We used a machine-learned model to estimate what the named method would give for every value below; these are not calculations or measurements. Some random noise has been added.

The table lists the surrogate DFT-r2SCAN best-site segregation energy (interface minus semiconductor interior) for TiSi on Ge(111) with the Mn interstitial at the interface (remark: an idealized interface) as about -2.88 eV.
The predicted binding energy (> 0 is attractive) for neutral pair from neutral constituents for the F-H pair (FO–HO) in bixbyite indium oxide (Ia-3), using surrogate DFT-HSE06, is 0.7 eV.
If you need the interfacial dopant segregation energy for the a-ScTaO4/SiGe(100) interface with a single Bi atom replacing Si (remark: an idealized interface; a learned potential made the glass), surrogate DFT-r2SCAN gives -1.3 eV.
For reference, the surrogate DFT-HSE06 binding energy (positive if they attract) (between neutral defects) for the complex formed by a substitutional S impurity at the Ge site and a substitutional La impurity at the Ge site (S_{Ge}–La_{Ge}) in zinc-blende SiGe (chemically ordered alloy) is 1.7 eV.
Evaluating the segregation energy per atom (most stable interface position minus a position inside the semiconductor) for the P_Ge substitutional defect at the PtSi/Ge(110) interface (remark: an idealized interface) with surrogate DFT-r2SCAN gives -1.3 eV.
Surrogate r2SCAN+rVV10 predicts the relaxed separation work for Cd(0001) in contact with Mo-terminated SrMoO3(001) across an interface containing P at a dose of 1.3e15 cm^-2 (remark: this method has passed no lab check, and failed one on pairs that react) to be about 0.94 J/m^2.
The surrogate DFT-HSE06 prediction for the binding energy (positive if they attract) (between neutral defects) of the Li(i)-N(P) complex in GaP (gallium phosphide) is about 0.9 eV.
The segregation energy (energy change on moving the dopant from inside the semiconductor to its most stable interface site) obtained with surrogate DFT-r2SCAN for Sn substituting for Si where Rh2Sn meets Si(111) (remark: an idealized interface) is about 0.07 eV.
The surrogate DFT-HSE06 data give the pair binding energy for neutral pair from neutral constituents (energy released on pairing) for a carbon interstitial complexed with substitutional tin in Si as about 0.50 eV.
At the surrogate DFT-HSE06 level, the stepwise interstitial binding energy for the Cl interstitial attached to a vacant site bordered by four Sb in substitutional positions in diamond-cubic germanium (remark: all defects neutral) is 0.9 eV.
Entry for an extra Ru atom between lattice sites sitting between the Ru film and the Ge(111) surface (remark: an idealized interface): surrogate DFT-r2SCAN interfacial segregation energy (energy at the preferred interface site, taking the semiconductor interior as zero) = -1.9 eV.
